Surrogate-model predictions

We ran surrogate r²SCAN+rVV10 on a film of hexagonal tantalum diboride (10-11) on tetragonal trinickel phosphide (100) and found that its work of separation is 3.3 J/m². We ran surrogate r²SCAN+rVV10 on I4/mcm Mo2B(101) on Fm-3m La(111) and found that its work of separation is 3.3 J/m². When a film of orthorhombic perovskite sodium magnesium fluoride (010) on cubic silver chloride (100) is calculated with surrogate r²SCAN+rVV10, the work of separation is 0.7 J/m². When nickel(001)/yttrium oxyfluoride (0001) is calculated with surrogate r²SCAN+rVV10 (remark: this method failed a lab check: a work of adhesion's change between two substrates), the work of separation is 0.7 J/m². We ran surrogate r²SCAN+rVV10 on a film of rutile ruthenium dioxide (100) on δ-Ni2Si(001) and found that its work of separation is 2.8 J/m². We ran surrogate r²SCAN+rVV10 on Rh(001) on B-ended YB2(0001) (aluminium diboride structure) (remark: this method has passed no lab check, and failed one on pairs that react) and found that its work of separation is 6.3 J/m². We ran surrogate r²SCAN+rVV10 on a film of fcc copper(100) on tetragonal nickel fluoride (100) (remark: this method failed a lab check: work of separation) and found that its work of separation is 0.7 J/m². We ran surrogate r²SCAN+rVV10 on P-3m1 ZrS2(0001) on R-3m BaTiF6(11-20) and found that its work of separation is 0.2 J/m².